Machine-learning estimates, not calculations

crystal	case	method	reaction energy gain for Ta_Hf(+1) + Fe_i(0) → Ta_Hf–Fe_i(+1) [eV]
monoclinic HfO2	Ta on Hf's site next to interstitial Fe	ML-HSE06	0.21